# Neural-network predictions for real and hypothetical materials

crystalline Tc/amorphous ZrO2 gate stack by ML-r2SCAN (remark: a learned potential made the glass) → rigid work of separation 2.41 J m-2
crystalline ScVN2/amorphous ZrO2 gate stack by ML-r2SCAN (remark: a learned potential made the glass) → rigid work of separation 2.07 J m-2